Output of a DFT surrogate for materials that may not exist (not calculations):

[ML-r2SCAN] Co7GeN2 [#123]: L* = 78
[ML-r2SCAN] AgRhYLa [#216]: L* = 74
[ML-r2SCAN] LaMg5Si2 [Immm]: L* = 79
[ML-r2SCAN] WPt7PdIrZr2 [#1]: L* = 80
[ML-r2SCAN] Rh24Zr3YCa8 [#12]: L* = 83
[ML-r2SCAN] Au10Zn6Al5Sc9 [#164]: L* = 78
[ML-r2SCAN] TaV2InC2 [P63/mmc]: L* = 77
[ML-r2SCAN] Ag4Ge [#65]: L* = 87
[ML-r2SCAN] NbIrPt3 [Cmcm]: L* = 82
[ML-r2SCAN] Ir3Ni16Fe6Ta8 [#35]: L* = 80
[ML-r2SCAN] SrPtAsO6 [P312]: L* = 41
[ML-r2SCAN] W2Pd3CrY6 [#99]: L* = 77